Rough figures, taken from calculations and perturbed at random

approximate HSE06 gives Ba on Hf's site next to In on Hf's site in monoclinic HfO2 [P21/c] (remark: the host may rearrange around Ba_Hf–In_Hf(0); the host may rearrange around Ba_Hf–In_Hf(-1)) a 0/-1 charge-state transition energy above the VBM of 0.97 eV.